Rough figures, taken from calculations and perturbed at random

approximate HSE06 run on HfO2 (Pca21), N migration by the vacancy mechanism, polar orthorhombic, on O's site, paired with a vacancy of O, charge -1 (remark: The program warned of excitonic_instability at the lowest form or on the highest hop, so an electronic state may not be the lowest; At the highest saddle the closed shell isn't the lowest electronic state; If the spin changes on the way, to 2 unpaired electrons, the barrier in HSE06 could be as low as 3.03 eV) finished: migration barrier (along [0 0 1]) = 3.23 eV